Rough figures, taken from calculations and perturbed at random

approximate HSE06 hybrid DFT gives C on O's site next to Ta on Hf's site in HfO2 in Pca21 a binding energy of the complex (positive means attraction) for C_O[2−] + Ta_Hf[1−] -> (C_O-Ta_Hf)[3−] of 0.08 eV.
approximate HSE06 hybrid DFT gives a Te–Te defect pair (Te_Si–Te_Si) in Si (silicon) a binding energy of the complex (positive means attraction) for Fermi level in the middle of the gap of 0.57 eV.